Estimated by a model fitted to DFT

At the surrogate r²SCAN+rVV10 level, hexagonal VP(101̄0)/trigonal Ti₃O(101̄1) shows an interfacial work of separation of 3.44 J m-2.